Machine-learning estimates, not calculations

hexagonal AlB2(0001) deposited on tetragonal Sn(100) by estimated r²SCAN+rVV10 -> work of separation 1.21 J/m²
tetragonal Ti3Ge(101) deposited on cubic YPd3(111) by estimated r²SCAN+rVV10 -> work of separation 3.17 J/m²
tetragonal Sn(100) deposited on tetragonal CuAl2(110) by estimated r²SCAN+rVV10 -> work of separation 1.39 J/m²
L21 Co2FeAl(111) deposited on tetragonal MoO2(001) by estimated r²SCAN+rVV10 -> work of separation 2.82 J/m²
P63/mmc Hf(0001) on I4/mcm Zr2Si(211) by estimated r²SCAN+rVV10 -> work of separation 3.67 J/m²
R-3m Y2C(10-14) on R-3m NaN3(01-12) by estimated r²SCAN+rVV10 (remark: this method failed a lab check: work of separation) -> work of separation 0.88 J/m²
tetragonal AgInSe2(110) deposited on trigonal SiO2(01-11) by estimated r²SCAN+rVV10 -> work of separation 0.45 J/m²
cubic V3Ge(111) deposited on tetragonal Sn(101) by estimated r²SCAN+rVV10 -> work of separation 2.99 J/m²
cubic BP(100) deposited on hexagonal SrAgP(0001) by estimated r²SCAN+rVV10 -> work of separation 1.33 J/m²
V(110)–W-terminated W2B(001) interface by estimated r²SCAN+rVV10 (remark: this method has passed no lab check, and failed one on pairs that react) -> work of separation 6.12 J/m²
Pd(111)–Ta2Si(101) interface by estimated r²SCAN+rVV10 (remark: this method has passed no lab check, and failed one on pairs that react) -> work of separation 4.7 J/m²
orthorhombic Cu2SnTe3(010) deposited on tetragonal BaTiO3(210) by estimated r²SCAN+rVV10 (remark: this method failed a lab check: work of separation) -> work of separation 0.62 J/m²